Estimates, from a fitted model

# ML-estimated static relative permittivity; ML-estimated polycrystalline bulk modulus [GPa]; ML-estimated melting point [K]; ML-estimated band gap energy [electron-volts]; ML-estimated Debye temperature Θ_D [K]
ZrSn0.05Ge0.95Te4: 27.0 29.5 1185 0.50 180
NaGeBO4: 6.3 74 1366 5.44 530
Ga0.99Al0.01N: 9.6 203 2306 3.38 630
V4SiS8: 12.6 85 1634 0.47 400
NaMoAsO6: 11.4 61 1018 3.19 390
MnH4NO4 (space group I41/a, No. 88): 6.2 27.0 539 3.64 330
Sr2ZnSi2Se7: 9.6 42.1 1251 3.07 230
MgCrN2: 17.4 232 2059 1.20 880